formula  symmetry  functional  crystal binding energy relative to isolated atoms [eV per atom]
Al5Co2Ti  #139  ML-r2SCAN meta-GGA  4.50